Machine-learning estimates (not first-principles results).

Within ML-r2SCAN+rVV10, SmBi3Te6 [No. 160] is found to have a modulus of elasticity in shear of 18 GPa.
Within ML-r2SCAN+U+rVV10, Hf2NbO6 [No. 136] is found to have a formation enthalpy of -3.5 eV atom⁻¹.
Within ML-DFT (r2SCAN), the (010) surface of Zn3MoO5 [Pca21] is found to have a workfunction of 4.7 eV.
Within ML-DFT (r2SCAN), Ba2ErSbO6 [No. 14] is found to have an ε(0) of 20.
the GaAs (001)–Nb3Sn interface was studied in ML-r2SCAN with HSE06 band edges (remark: this method failed a lab check), where its φBn equals 0.6 eV.
Within ML-r2SCAN+rVV10, FePt (001) on top of ScAlN2 (110) [wurtzite (10-10)] (remark: this method failed a lab check) is found to have an ideal work of separation (W_sep) of 2.6 J/m².
the α-Ga2O3 (0001)–ZrRuSi interface was studied in ML-r2SCAN with HSE06 band edges (remark: this method failed a lab check), where its φBn equals 0.2 eV.
La2DySb3H3BrO10 [No. 62] was studied in ML-DFT (r2SCAN) (remark: 4f levels left out), where its predicted energy band gap equals 3.3 eV.